Approximate values: calculated results with some random noise added.

If you need the shift of the electron barrier for Ga for Si in plane 4 (site 1, with 4 Si as neighbours) at a contact of amorphous Co0.50Si0.50 on Si, sample 2, approximate r2SCAN (Ansatz, unrelaxed) gives about 0.24 eV.
For a system consisting of Si0.90625Sn0.09375/Si0.46875Ge0.53125 on Si0.75Ge0.25(110), the approximate HSE06+SOC hole barrier from the first layer into the second is -0.11 eV.
We report the approximate HSE metastable transition level below conduction band (+1/0) for Cl on Te's site next to a vacancy of Cd in zinc-blende CdTe (F-43m) as about 1.1 eV.
Approximate HSE | nitrogen interstitial migration in carbon (C) (Fd$\bar{3}$m, no. 227, diamond-cubic, net charge 0, unpaired electrons: 1) | migration barrier (in all three dimensions) | about 1.4 eV
If approximate r²SCAN is used for Co in Pt at 850 K, the resulting segregation energy at the deepest site is about -0.41 eV.
If you need the hole barrier from the first layer into the second for Al0.5625Ga0.4375As/Al0.3125Ga0.6875As on GaAs(001), approximate HSE06+SOC gives -0.1 eV.
With exchange and correlation described by approximate r²SCAN, the metastable transition level above valence band (-2/-3) for La$_{\mathrm{Hf}}$-Ca$_{\mathrm{Hf}}$ in monoclinic hafnium(IV) oxide (P2$_{1}$/c, no. 14) is about 0.70 eV.
The approximate HSE prediction for the metastable transition level below conduction band (-1/-2) of B on Si's site next to interstitial F in 4H-SiC (P63mc) (remark: B_Si–F_i can rearrange into a lower defect) is 2.00 eV.
The approximate r²SCAN result for the migration barrier (in all three dimensions) of zinc interstitial migration in calcium difluoride (CaF$_{2}$) (Fm$\bar{3}$m, no. 225, fluorite-type, net charge 0) is 1.10 eV.
Method: approximate r²SCAN; property: energy relative to the main interface site (in place of Si, in the third atomic layer of Si); structure: the Si$_{0.5}$Ge$_{0.5}$/Si(110) heterostructure with an interfacial Ge or Si atom replaced by Ga (1.19×10¹⁴ atoms/cm²) (remark: the alloy is an ordered stand-in); value: about 0.19 eV.
The approximate HSE functional places the segregation energy (from the interior of GaAs) for Sn in place of Al or Ga at the interface of Al0.5Ga0.5As on GaAs(001) (1.56×10¹⁴ per cm²) at -0.10 eV.
The approximate r2SCAN+rVV10 with HSE06 band edges prediction for the electron barrier from the lower sheet into the upper of monolayer PtSeS stacked on monolayer SnS is about -1.3 eV.
